Machine-learning estimates, not calculations

formula; method; remark; work of separation [J/m²]
CuBSe2 (101)/BiAlO3 (11-20) junction; surrogate r2SCAN+rVV10; -; 1.1
Ti5Al2C3 (0001)/cubic C (111) junction; surrogate r2SCAN+rVV10; this method failed a lab check: work of separation; 7.01
Zr5Te4 (100)/Pt5Se4 (001) junction; surrogate r2SCAN+rVV10; -; 0.94
Ag2F (01-11)/LiAlGe (110) junction; surrogate r2SCAN+rVV10; this method failed a lab check: work of separation; 1.95
Pnnm PtO2(100) on P-3m1 SrMg2N2(0001); surrogate r2SCAN+rVV10; -; 2.45
P6422 TaSi2(0001) on F-43m CdSe(111)A; surrogate r2SCAN+rVV10; this method failed a lab check: work of separation; 1.23
Pm-3m NbIr3(110) on Pm-3m ZrIr3(111); surrogate r2SCAN+rVV10; -; 4.91
SrTl (111)/hexagonal NbN (10-10) junction; surrogate r2SCAN+rVV10; -; 1.52
Pm-3m SrMg(110) on P4132 Ta3Al2C(100); surrogate r2SCAN+rVV10; -; 2.31
V8N (110)/Ir (100) junction; surrogate r2SCAN+rVV10; -; 6.2
LaSe (100)/LaOF (001) junction; surrogate r2SCAN+rVV10; this method failed a lab check: work of separation; 0.98
DyH2 (111)/HgIn (01-12) junction; surrogate r2SCAN+rVV10; -; 1.49
BiInO3 (100)/SrTiO3 (100) junction; surrogate r2SCAN+rVV10; -; 1.32
P63/mmc Co(10-10) on Cmcm ZrGe2(021); surrogate r2SCAN+rVV10; -; 2.88
P4/mmm SrNb4O6(001) on P4/mcc TaTe4(100); surrogate r2SCAN+rVV10; -; 1.13
TaSb2 (001)/Cs2PbCl6 (110) junction; surrogate r2SCAN+rVV10; this method failed a lab check: work of separation; 1.9
Pd2B (110)/Co2MnGa (110) junction; surrogate r2SCAN+rVV10; -; 3.11
Ta2Si (211)/Ca (111) junction; surrogate r2SCAN+rVV10; -; 2.23
W (110) in contact with LiAlO2 (100) (γ-LiAlO2 structure); surrogate r2SCAN+rVV10; this method failed a lab check: a work of adhesion's change between two substrates; 1.15
V2AlC (0001)/tetragonal GeO2 (100) junction; surrogate r2SCAN+rVV10; this method failed a lab check: work of separation; 4.18
Fe2B (101)/hexagonal Co (10-10) junction; surrogate r2SCAN+rVV10; -; 4.74
R-3m RbSmO2(0001) on 6H SiC(0001)B; surrogate r2SCAN+rVV10; -; 0.83
CuAu (101)/Ni3Sn4 (001) junction; surrogate r2SCAN+rVV10; -; 2.1
Ta (110)/FeNi3 (110) junction; surrogate r2SCAN+rVV10; -; 4.84
Tm (10-10)/YZn (110) junction; surrogate r2SCAN+rVV10; -; 2.18
Ni (111) in contact with Mg-terminated MgB2 (0001) (aluminium diboride structure); surrogate r2SCAN+rVV10; this method has passed no lab check, and failed one on pairs that react; 3.55
Mo2N (001)/UO3 (100) junction; surrogate r2SCAN+rVV10; this method failed a lab check: work of separation; 2.57
ZrB2 (10-11)/TbZn (110) junction; surrogate r2SCAN+rVV10; -; 2.8
Ag (110)/TiAl3 (112) junction; surrogate r2SCAN+rVV10; -; 2.1
TiH2 (112)/NdOCl (001) junction; surrogate r2SCAN+rVV10; this method failed a lab check: work of separation; 0.46
IrGe (101)/Ni (100) junction; surrogate r2SCAN+rVV10; -; 3.91
Cr5B3 (001)/HfIr3 (100) junction; surrogate r2SCAN+rVV10; -; 6.89